Machine-learning estimates, not calculations

Task: estimate the ML-predicted HSE06 result for S on the C sublattice in the first coordination shell of one Pd atom in place of a host Si atom in 3C-SiC.
Answer: binding energy at E_F = the valence band's top 0.35 eV

Q: What does ML-predicted HSE06 give for the nearest-neighbour configuration of C on the O sublattice and the Lu_Hf substitutional defect in o-HfO2 [Pca21] (remark: shallow levels aren't counted)?
A: The depth of the 0/-1 level below the CBM is 2.74 eV.